# Predictions of a model fitted to DFT for possibly hypothetical materials

In0.25Al0.75P/In0.5625Ga0.4375P on AlP(001); ML-HSE06 + SOC (remark: this method failed a lab check); CBO (second layer relative to the first layer): 0.28 eV
In<sub>x</sub>Ga<sub>1−x</sub>P (x = 0.9375)–Al<sub>0.0625</sub>Ga<sub>0.9375</sub>P<sub>0.875</sub>Sb<sub>0.125</sub> heterointerface on a (001) GaAs substrate; ML-HSE06 + SOC (remark: this method failed a lab check); CBO (second layer relative to the first layer): 0.28 eV
indium antimonide–In<sub>x</sub>Al<sub>1−x</sub>P (x = 0.6875) heterointerface on a (001) GaAs substrate; ML-HSE06 + SOC (remark: this method failed a lab check); CBO (second layer relative to the first layer): 0.66 eV
In0.5625Ga0.4375As/Hg0.25Cd0.1875Mg0.5625S0.75Te0.25 on InP(001); ML-HSE06 + SOC (remark: this method failed a lab check); CBO (second layer relative to the first layer): 0.34 eV
zinc selenide–ZnS<sub>0.125</sub>Se<sub>0.8125</sub>Te<sub>0.0625</sub> heterointerface on a (110) GaAs substrate; ML-HSE06 + SOC (remark: this method failed a lab check); CBO (second layer relative to the first layer): 0.00 eV
Zn<sub>x</sub>Cd<sub>1−x</sub>Se (x = 0.125)–In<sub>x</sub>Al<sub>1−x</sub>As (x = 0.4375) heterointerface on a (001) InP substrate; ML-HSE06 + SOC (remark: this method failed a lab check); CBO (second layer relative to the first layer): 0.66 eV
In<sub>x</sub>Al<sub>1−x</sub>As (x = 0.875)–In<sub>0.125</sub>Al<sub>0.875</sub>As<sub>0.4375</sub>Sb<sub>0.5625</sub> heterointerface on a (001) InP substrate; ML-HSE06 + SOC (remark: this method failed a lab check); CBO (second layer relative to the first layer): 0.95 eV
In<sub>x</sub>Ga<sub>1−x</sub>Sb (x = 0.5)–In<sub>0.3125</sub>Ga<sub>0.6875</sub>As<sub>0.9375</sub>P<sub>0.0625</sub> heterointerface on a (001) InP substrate; ML-HSE06 + SOC (remark: this method failed a lab check); CBO (second layer relative to the first layer): -0.52 eV